Surrogate-model predictions

With surrogate HSE06, we obtain for the Be-F pair (Be(Hf)–F(O)) in ferroelectric orthorhombic hafnia an association energy for (Be(Hf)–F(O))′′′ from Be(Hf)′′ + F(O)′ (isolated defects minus complex) of 0.59 eV. Calculations on C on N's site next to Y on B's site in BN (F-43m) with estimated HSE06 yield an association energy for (C(N)–Y(B))′ from C(N)′ + Y(B)× (isolated defects minus complex) of -0.46 eV. With ML-estimated HSE06, we obtain for W on Zr's site next to a vacancy of O in HfZrO4 (Pc) (an ordered alloy) an association energy for neutral pair from neutral constituents (isolated defects minus complex) of 0.74 eV. With surrogate HSE06, we obtain for the Sr-Zr pair (Sr(Ga)–Zr(Ga)) in monoclinic gallium(III) oxide an association energy for neutral pair from neutral constituents (isolated defects minus complex) of 3.8 eV. Calculations on Fe on Al's site next to Y on Al's site in α-Al2O3 (R-3c) with ML-estimated HSE06 (remark: shallow levels aren't counted) yield an E(1+/0) - E_VBM of 1.27 eV. Calculations on the Al-Li pair (Al(Ti)–Li(i)) in anatase titanium dioxide with ML-estimated HSE06 yield an association energy for neutral pair from neutral constituents (isolated defects minus complex) of 3.19 eV. With ML-HSE06, we obtain for the B-O pair (B(C)–O(Si)) in 4H-silicon carbide (remark: shallow levels aren't counted) an E(0/1−) - E_VBM of 1.99 eV. Calculations on the Na-S pair (Na(Ti)–S(O)) in tetragonal STO with ML-estimated HSE06 yield an association energy for Fermi energy at the conduction band edge (isolated defects minus complex) of 0.15 eV. Calculations on the C-Sn pair (C(O)–Sn(Zr)) in monoclinic zirconium dioxide (P2_1/c, monoclinic) with ML-estimated HSE06 yield an association energy for (C(O)–Sn(Zr))′′ from C(O)′′ + Sn(Zr)× (isolated defects minus complex) of 0.89 eV. With ML-predicted HSE06, we obtain for the Ga-S pair (Ga(Sn)–S(O)) in rutile tin dioxide an association energy for neutral pair from neutral constituents (isolated defects minus complex) of 1.37 eV. With estimated HSE06, we obtain for the Sc-Si pair (Sc(Ga)–Si(In)) in IGZO (P2/m, monoclinic) (ordered arrangement of the alloy atoms) an association energy for neutral pair from neutral constituents (isolated defects minus complex) of 0.17 eV. Calculations on Ag on Ga's site next to Ge on Ga's site in wurtzite GaN (P63mc) with ML-predicted HSE06 yield an association energy for Fermi energy at the conduction band edge (isolated defects minus complex) of 0.98 eV. Calculations on Cr diffusing interstitially in zinc selenide (charge state 0) with ML-r2SCAN yield a migration barrier of 0.62 eV. With ML-estimated HSE06, we obtain for the F-Sc pair (F(As)–Sc(Ga)) in CuAu-I ordered InGaAs2 (P-4m2, tetragonal) (ordered arrangement of the alloy atoms) an association energy for Fermi energy at mid-gap (isolated defects minus complex) of 0.62 eV. With ML-estimated HSE06, we obtain for the Ag-C pair (Ag(Zn)–C(O)) in zinc oxide (remark: shallow levels aren't counted) an E(0/1−) - E_VBM of 1.89 eV. Calculations on diffusion of the As(O)-V(O) complex in beryllium oxide (P6_3mc, hexagonal) (wurtzite, charge state +3) with surrogate HSE06 yield a migration barrier of 2.99 eV. With surrogate HSE06, we obtain for the Ga-Li pair (Ga(Si)–Li(i)) in disilicon dinitride oxide (Cmc2_1, orthorhombic) an association energy for neutral pair from neutral constituents (isolated defects minus complex) of 6.02 eV. With ML-predicted r2SCAN, we obtain for Mo migration by the interstitial mechanism in CaF2 (Fm-3m) (fluorite-type, charge +3) a migration barrier of 2.73 eV. With ML-predicted HSE06, we obtain for Ag on Al's site next to a vacancy of Al in wurtzite AlN (P63mc) (remark: shallow levels aren't counted) an E(3−/4−) - E_VBM of 3.19 eV. With estimated r2SCAN, we obtain for Mo diffusing interstitially in zinc sulphide (F-43m, cubic) (zinc-blende, charge state +1) a migration barrier of 1 eV. With ML-predicted HSE06, we obtain for the Ge-Na pair (Ge(Cd)–Na(Cd)) in cadmium telluride an association energy for (Ge(Cd)–Na(Cd))′ from Ge(Cd)× + Na(Cd)′ (isolated defects minus complex) of 0.16 eV. Calculations on the Ba-Ti pair (Ba(Si)–Ti(Si)) in beta-silicon nitride (P6_3/m, hexagonal) with surrogate HSE06 yield an association energy for (Ba(Si)–Ti(Si))′′′ from Ba(Si)′′ + Ti(Si)′ (isolated defects minus complex) of -0.69 eV. Calculations on N diffusing interstitially in gallium antimonide (charge state +1) with ML-r2SCAN yield a migration barrier of 0.73 eV. Calculations on the Ca-H pair (Ca(Si)–H(i)) in α-quartz silica (P3_221, trigonal) with estimated HSE06 (remark: shallow levels aren't counted) yield an E(1+/0) - E_VBM of 1.54 eV.